A fitted model's guesses for possibly hypothetical materials (not simulated directly)

Be5PoTe4 [I-4], (1 0 0) surface plane | ML-r2SCAN+rVV10 | E_surf 0.67 J/m2
ScAsSe4 (2L) | ML-r2SCAN+rVV10 (remark: this method failed a lab check) | work of separation W_sep 0.272 J/m2